Surrogate-model predictions

{"formula": "o-HfO2", "sg": "Pca21", "case": "1NN complex of a single Be interstitial with Y occupying one Hf site", "xc": "ML-predicted HSE06", "pair binding energy for a Fermi level at mid-gap [eV]": 0.5}